- Ti3Ga/AlGaSb2 (001) stack: ML-r2SCAN with HSE06 band edges (remark: this method failed a lab check) electron barrier 0.5 eV
- palladium monotelluride/germanium (001) stack: ML-r2SCAN with HSE06 band edges (remark: this method failed a lab check) electron barrier 0.7 eV
- erbium arsenide/AlGaN2 (0001) stack: ML-r2SCAN with HSE06 band edges (remark: this method failed a lab check; 4f levels left out) electron barrier 1.4 eV
- ZrGa2/Cd2SeTe (001) stack: ML-r2SCAN with HSE06 band edges (remark: this method failed a lab check) electron barrier 0.0 eV
- nickel monosilicide/SiGe (110) stack: ML-r2SCAN with HSE06 band edges (remark: this method failed a lab check) electron barrier 0.7 eV
- PtIn2/c-BN (001) stack: ML-r2SCAN with HSE06 band edges (remark: this method failed a lab check) electron barrier 3.3 eV
- ditungsten boride/O-terminated diamond (111) stack: ML-r2SCAN with HSE06 band edges (remark: this method failed a lab check) electron barrier 3.0 eV
- Y3Au2/aluminum nitride (10-10) stack: ML-r2SCAN with HSE06 band edges (remark: this method failed a lab check) electron barrier 2.6 eV